Properties predicted by machine learning for materials that may not exist:

Calculations on a-Te-Ge-Y-Se-Sb (18 at.% Ge, 18 at.% Y, 17 at.% Se and 13 at.% Sb, balance Te) with ML-r2SCAN+D3 (remark: a learned potential made the glass) yield a formation energy per atom of -0.47 eV/atom.
Calculations on amorphous silicon tantalum strontium oxide (Si0.48Ta0.42Sr0.1O2.11) with ML-r²SCAN (remark: a learned potential made the glass) yield a formation energy per atom of -2.99 eV/atom.
With ML-r²SCAN, we obtain for amorphous Sb48Al29Ta23 oxynitride with 26% N (remark: a learned potential made the glass) a formation energy per atom of -1.96 eV/atom.
With ML-r²SCAN, we obtain for amorphous Si78Sc19La3 oxynitride with 23% N (remark: a learned potential made the glass) a formation energy per atom of -2.58 eV/atom.